Estimated by a model fitted to DFT

ML-predicted hybrid DFT (HSE06) gives Cr interstitial migration in LaAlO3 in R-3c (rhombohedral, q=+6) a migration barrier of 2.7 eV.